Surrogate-model predictions

## Bi(01-15) on NbSe2(0001)
ML-estimated r2SCAN+rVV10 results
interfacial work of separation: 0.5 J/m²

## MoO3(100) on orthorhombic perovskite BaTiO3(010)
ML-estimated r2SCAN+rVV10 results
interfacial work of separation: 0.4 J/m²

## Ta2N(10-10) on InGaN2(010) [wurtzite (10-10)]
ML-estimated r2SCAN+rVV10 results
remark: this method failed a lab check: work of separation
interfacial work of separation: 3.1 J/m²

## YGa2(11-20) on HoRh(111)
ML-estimated r2SCAN+rVV10 results
interfacial work of separation: 3 J/m²

## YGa2(11-20) on HfSi2(021)
ML-estimated r2SCAN+rVV10 results
interfacial work of separation: 2.3 J/m²

## Zr5Te6(10-11) on KNbO3(010)
ML-estimated r2SCAN+rVV10 results
remark: this method failed a lab check: work of separation
interfacial work of separation: 0.9 J/m²

## P4132 Nb3Al2C(100) on P4/nmm ZrS(001)
ML-estimated r2SCAN+rVV10 results
interfacial work of separation: 2.2 J/m²

## Cu3NbS4(110) on SrN2O6(110)
ML-estimated r2SCAN+rVV10 results
interfacial work of separation: 0.7 J/m²

## t-HfO2(001) on FeP2(101)
ML-estimated r2SCAN+rVV10 results
interfacial work of separation: 1.2 J/m²

## TiAl(101) on TaSi2(0001)
ML-estimated r2SCAN+rVV10 results
interfacial work of separation: 4.4 J/m²

## Hf5Te4(110) on Cu(111)
ML-estimated r2SCAN+rVV10 results
interfacial work of separation: 1.7 J/m²

## HgF2(111) on MgBe2N2(0001)
ML-estimated r2SCAN+rVV10 results
interfacial work of separation: 1.3 J/m²